Machine-learning estimates, not calculations

Within estimated r2SCAN+rVV10, TiAl-terminated Ti₃AlC(001) covered by Au(001) (remark: this method has passed no lab check, and failed one on pairs that react) is found to have an ideal work of separation of 3.2 J m-2. Within estimated r2SCAN+rVV10, ZrSi(001) [Cmcm] covered by V₂AlC(0001) [P6₃/mmc] is found to have an ideal work of separation of 4.1 J m-2. Within estimated r2SCAN+rVV10, ScGe₂(021) [Cmcm] covered by LaCuO₃(101̄4) [R3̄c] is found to have an ideal work of separation of 2.9 J m-2. Pd₇Se₂(001) [P2₁/c] covered by Ti₂AlN(0001) [P6₃/mmc] was studied in estimated r2SCAN+rVV10, where its ideal work of separation equals 4.5 J m-2. Within estimated r2SCAN+rVV10, Nb₃Si₂(110) [P4/mbm] covered by LiPd(0001) [P6̄m2] is found to have an ideal work of separation of 3.9 J m-2. Within estimated r2SCAN+rVV10, V₂AlC(101̄0) [P6₃/mmc] covered by Sc₂C(0001) [P3̄m1] is found to have an ideal work of separation of 2.2 J m-2. Within estimated r2SCAN+rVV10, Na₃Sb(0001) [P6₃/mmc] covered by Nb(111) [Im3̄m] (remark: this method failed a lab check: work of separation) is found to have an ideal work of separation of 1.2 J m-2. Within estimated r2SCAN+rVV10, HfO₂(001) [P4₂/nmc] covered by CoSn₂(101) [I4/mcm] (remark: this method failed a lab check: work of separation) is found to have an ideal work of separation of 0.5 J m-2. YAg(111) [Pm3̄m] covered by MgAg(110) [Pm3̄m] was studied in estimated r2SCAN+rVV10, where its ideal work of separation equals 2.1 J m-2. Within estimated r2SCAN+rVV10, RbAlF₄(001) [P4/mbm] covered by ZrSiSe(001) [P4/nmm] (remark: this method failed a lab check: work of separation) is found to have an ideal work of separation of 0.2 J m-2. Within estimated r2SCAN+rVV10, rutile-type GeO₂(100) covered by K(110) (remark: this method failed a lab check: a work of adhesion's change between two substrates) is found to have an ideal work of separation of 1.1 J m-2. Within estimated r2SCAN+rVV10, MgBr₂(0001) [P3̄m1] covered by Nb₂GaC(0001) [P6₃/mmc] (remark: this method failed a lab check: work of separation) is found to have an ideal work of separation of 0.3 J m-2. MgSc₂S₄(100) [Fd3̄m] covered by SrHg(100) [Pm3̄m] was studied in estimated r2SCAN+rVV10 (remark: this method failed a lab check: work of separation), where its ideal work of separation equals 1.4 J m-2. Fd-3m NdMg2(110) on P63/mmc C(0001) was studied in estimated r2SCAN+rVV10, where its ideal work of separation equals 0.8 J m-2. NdBO₃(100) [Pnma] covered by YCu₅(101̄0) [P6/mmm] was studied in estimated r2SCAN+rVV10 (remark: this method failed a lab check: work of separation), where its ideal work of separation equals 1.7 J m-2. Within estimated r2SCAN+rVV10, SrCuAs(0001) [P6₃/mmc] covered by YSb(100) [Fm3̄m] (remark: this method failed a lab check: work of separation) is found to have an ideal work of separation of 0.6 J m-2. Within estimated r2SCAN+rVV10, Ca₂Sn(100) [Pnma] covered by NiSi(001) [Pnma] (remark: this method failed a lab check: work of separation) is found to have an ideal work of separation of 2 J m-2. Within estimated r2SCAN+rVV10, P63/mcm Hf5Ge3(10-11) on P-421m BaTe3(101) (remark: this method failed a lab check: work of separation) is found to have an ideal work of separation of 2.4 J m-2. Within estimated r2SCAN+rVV10, Rh(100) [Fm3̄m] covered by TaAs(101) [I4₁md] is found to have an ideal work of separation of 4.8 J m-2. Within estimated r2SCAN+rVV10, Ba₂TiO₄(010) [P2₁/c] covered by MoSi₂(101) [I4/mmm] (remark: this method failed a lab check: work of separation) is found to have an ideal work of separation of 1.1 J m-2. Within estimated r2SCAN+rVV10, RuAl₂(001) [Fddd] covered by Pt₂Si₃(0001) [P6₃/mmc] (remark: this method failed a lab check: work of separation) is found to have an ideal work of separation of 2.7 J m-2. Within estimated r2SCAN+rVV10, Cu₂ZnSnS₄(001) [I4̄] covered by SrPd₂(100) [Fd3̄m] (remark: this method failed a lab check: work of separation) is found to have an ideal work of separation of 2.8 J m-2. Within estimated r2SCAN+rVV10, Ce(001) on C-ended W2C(110) (ζ-Fe2N structure) (remark: this method has passed no lab check, and failed one on pairs that react) is found to have an ideal work of separation of 4 J m-2. MgO(100) [Fm3̄m] covered by CaCO₃(101̄4) [R3̄c] was studied in estimated r2SCAN+rVV10, where its ideal work of separation equals 0.7 J m-2. Within estimated r2SCAN+rVV10, IrP₃(110) [Im3̄] covered by ZrMo₂O₈(001) [C2/c] is found to have an ideal work of separation of 1 J m-2. Within estimated r2SCAN+rVV10, TiS₃(001) [P2₁/m] covered by Au(110) [Fm3̄m] (remark: this method failed a lab check: work of separation) is found to have an ideal work of separation of 0.8 J m-2. Within estimated r2SCAN+rVV10, P212121 BaSiO3(001) on I4/mmm Ca4Bi2O(001) is found to have an ideal work of separation of 0.6 J m-2. I41md NbP(101) on Fm-3m Pt(100) was studied in estimated r2SCAN+rVV10, where its ideal work of separation equals 4.7 J m-2. HfO₂(111) [P2₁/c] covered by Ta(100) [Im3̄m] was studied in estimated r2SCAN+rVV10 (remark: this method failed a lab check: work of separation), where its ideal work of separation equals 2 J m-2. BeF₂(101̄1) [P3₁21] covered by RuAl(100) [Pm3̄m] was studied in estimated r2SCAN+rVV10 (remark: this method failed a lab check: work of separation), where its ideal work of separation equals 0.9 J m-2. TaO₂(110) [P4₂/mnm] covered by Pd₃Sn(111) [Pm3̄m] was studied in estimated r2SCAN+rVV10, where its ideal work of separation equals 1.5 J m-2. Cmcm NiB(111) on Fm-3m Pt(111) was studied in estimated r2SCAN+rVV10, where its ideal work of separation equals 4.1 J m-2.